Approximate values from a learned model for possibly hypothetical materials

Calculations on triclinic C<sub>40</sub>H<sub>24</sub>F<sub>4</sub>N<sub>2</sub>O<sub>8</sub>Tc<sub>2</sub> [P-1, #2] with ML-HSE06 yield an estimated E<sub>g</sub>^SOC of 3.1 eV.
Calculations on trigonal Y<sub>8</sub>Hf<sub>2</sub>Zn<sub>5</sub>Pd<sub>2</sub>Au<sub>12</sub> [P-3m1, #164] with ML-r²SCAN yield an estimated E<sub>g</sub>^SOC of 0.0 eV.
Calculations on monoclinic SrLi<sub>2</sub>ThSi<sub>4</sub>Te<sub>4</sub>Se<sub>9</sub> [P2<sub>1</sub>/c, #14] with ML-HSE06 yield an estimated E<sub>g</sub>^SOC of 1.8 eV.
With ML-r²SCAN, we obtain for tetragonal ScHfPt<sub>4</sub>Ge<sub>2</sub> [I-4m2, #119] an estimated E<sub>g</sub>^SOC of 0.0 eV.